Ge0.96875Sn0.03125/MgS, pseudomorphic on Si0.75Ge0.25(001) was studied in ML-HSE06 + SOC (remark: this method failed a lab check), where its conduction band offset ΔEc (positive if lower in Ge0.96875Sn0.03125) equals 0.47 eV.

Mg2O8Se3 (C2/c) was studied in ML-r²SCAN, where its mh* equals 6.2 mₑ.

Within ML-HSE, As7Cl3Ga7H3 (C2/m) is found to have a predicted bandgap energy of 1.82 eV.

Within ML-r²SCAN, a (110) slab of Sc5Co2Pd intermetallic (I4/mcm) is found to have an adsorption energy of CO calculated with the r²SCAN functional of -2.90 eV.